Learned estimates of DFT results (not calculations).

According to ML-r2SCAN+rVV10 with HSE06 band edges, tetragonal tungsten trioxide (001) deposited on hexagonal molybdenum diselenide (0001) has a band offset VBM(WO3) − VBM(MoSe2) of -2.17 eV.
At the ML-r2SCAN+rVV10 with HSE06 band edges level, tetragonal Ba4As2O (001) deposited on tetragonal BST50 (110) [perovskite (100)] shows a band offset VBM(Ba4As2O) − VBM(BaSrTi2O6) of 3.08 eV.
At the ML-r2SCAN+rVV10 with HSE06 band edges level, cubic copper tantalum selenide (110) deposited on cubic cadmium selenide (100) shows a band offset VBM(Cu3TaSe4) − VBM(CdSe) of 0.24 eV.
According to ML-r2SCAN+rVV10 with HSE06 band edges, trigonal magnesium bromide (0001) deposited on orthorhombic Ca3AsN (110) has a band offset VBM(MgBr2) − VBM(Ca3AsN) of -5.29 eV.
At the ML-r2SCAN+rVV10 with HSE06 band edges level, monoclinic vanadium tetrasulfide (11-1) deposited on cubic rubidium bromide (100) shows a band offset VBM(VS4) − VBM(RbBr) of 1.21 eV.
At the ML-r2SCAN+rVV10 with HSE06 band edges level, hexagonal molybdenum disulfide (0001) deposited on cubic magnesium aluminate (111) shows a band offset VBM(MoS2) − VBM(MgAl2O4) of 0.19 eV.
According to ML-r2SCAN+rVV10 with HSE06 band edges, tetragonal dysprosium oxytelluride (101) deposited on orthorhombic ScAlN2 (010) [wurtzite (10-10)] (remark: 4f levels left out) has a band offset VBM(Dy2O2Te) − VBM(ScAlN2) of 1.01 eV.
According to ML-r2SCAN+rVV10 with HSE06 band edges, trigonal magnesium bromide (0001) deposited on β-TeO3 (10-11) has a band offset VBM(MgBr2) − VBM(TeO3) of 1.17 eV.
At the ML-r2SCAN+rVV10 with HSE06 band edges level, Fm-3m KH(100) on P63/mmc MoS2(0001) shows a band offset VBM(KH) − VBM(MoS2) of 0.49 eV.
At the ML-r2SCAN+rVV10 with HSE06 band edges level, trigonal MgAl2C2 (0001) deposited on rhombohedral NaErS2 (10-11), coincidence cell 2 (remark: 4f levels left out) shows a band offset VBM(MgAl2C2) − VBM(NaErS2) of 2.05 eV.
According to ML-r2SCAN+rVV10 with HSE06 band edges, tetragonal zirconia (001) deposited on cubic cadmium telluride (110) has a band offset VBM(ZrO2) − VBM(CdTe) of -3.19 eV.
According to ML-r2SCAN+rVV10 with HSE06 band edges, Fm-3m CaSe(100) on R-3m Bi2Te2S(0001) has a band offset VBM(CaSe) − VBM(Bi2Te2S) of 0.21 eV.